Properties predicted by machine learning for possibly hypothetical materials (not simulated directly):

[ML-r2SCAN+U] TiVO4 (I-4): bulk modulus = 144 GPa
[ML-r2SCAN meta-GGA] TiV2Tc3 (Cmmm): bulk modulus = 252 GPa
[ML-r2SCAN meta-GGA] BaCa2AlBN4 (P63): bulk modulus = 95 GPa
[ML-r2SCAN meta-GGA] LaYCo8B2 (P6/mmm): bulk modulus = 154 GPa
[ML-r2SCAN meta-GGA] Rb2TeO4 (I4/mmm): bulk modulus = 66 GPa
[ML-DFT (PBEsol)] ZrTaSnGe3 (P4/nmm): bulk modulus = 129 GPa
[ML-r2SCAN+rVV10] C5H4BrNO3 (Cm): bulk modulus = 15.6 GPa
[ML-r2SCAN+rVV10] CrTiV2N4 (Pmm2): bulk modulus = 316 GPa
[ML-r2SCAN+rVV10] CaCuTe (P63/mmc): bulk modulus = 53 GPa
[ML-r2SCAN meta-GGA] Zr2S (Ibam): bulk modulus = 127 GPa
[ML-r2SCAN+D4] HfAs (P4/nmm): bulk modulus = 126 GPa
[ML-r2SCAN meta-GGA] Ti3FeRu4Sn3Sb (R3m): bulk modulus = 169 GPa
[ML-r2SCAN meta-GGA] Sr2LaInO5 (Cmc21): bulk modulus = 89 GPa
[ML-r2SCAN+rVV10] GaBiSb2Te6 (P-1): bulk modulus = 22.5 GPa
[ML-r2SCAN+U] TlNiTcF7 (Cmcm): bulk modulus = 55 GPa
[ML-r2SCAN+U+rVV10] SrV2F12 (C2/c): bulk modulus = 23.6 GPa
[ML-r2SCAN meta-GGA] RaPt2O3 (C2): bulk modulus = 101 GPa
[ML-r2SCAN meta-GGA] Ti6Co4IrPt7Au3 (P-42m): bulk modulus = 205 GPa
[ML-r2SCAN meta-GGA] Y4MgBeGe4 (P4/mbm): bulk modulus = 82 GPa
[ML-r2SCAN meta-GGA] Pt4Au3As (R-3m): bulk modulus = 186 GPa
[ML-r2SCAN meta-GGA] RuNO3 (R-3): bulk modulus = 87 GPa
[ML-r2SCAN meta-GGA] Ca3Lu2Ge3Bi2Se12O8 (C2/m): bulk modulus = 50.8 GPa
[ML-r2SCAN meta-GGA] V15CrZr8 (Pbcm): bulk modulus = 116 GPa
[ML-r2SCAN meta-GGA] Mg3GaCu4Au20 (I-4m2): bulk modulus = 138 GPa